Estimates, from a fitted model

For each compound: ML-estimated polycrystalline shear modulus [GPa]; ML-estimated Debye temperature [K]
Cd2Sn: 16.3 180
Zr0.8Co0.2Mo2 (space group Fd-3m, #227): 58 320
Mn2Mg4SiO10: 80 680
ScP(SO3)3: 17.6 330
CrC2: 117 750
Ba0.92Ni4Ga5.91Sn6.09: 41.9 290
TaC2: 227 650
LaAlC4: 48.2 370
Sn6Ge37: 42.6 330
Co3B4: 137 730
Li0.6Al0.4B1.97: 111 1000
Ga2BeO4: 107 670
Al2Y2SrS7: 27.3 320
ordered MgSn0.5Si0.5As2: 26.8 290
ZrNa4O4: 30.0 440
Cu2Ga0.06Ge0.94Se3: 21.9 240
FeZnCa: 28.3 290
Mn0.976Fe0.011Ca0.003Mg0.001ZrO3: 73 520
Zn0.74Fe0.18Mg0.08Al0.8Ga1.2O4: 84 610
Ti6Al0.3Mn0.7SiC4: 130 710
BC4SiTi6: 155 820
PrMo2Si2Ga: 80 380
CrCaSr2O6: 46.6 430
Ti0.75Nb0.25C0.964 (space group Fm-3m, #225): 203 870
GdAgI4: 8.5 120
Al7Tm2Ba4: 26.1 240
Ru2ZnLi2Se2Cl8: 11.7 210
LuRh3: 76 310
Rh4C: 107 400
ScCd22: 23.3 200
Zn3Bi2: 15.1 160
BaPr2C2O7: 35.1 350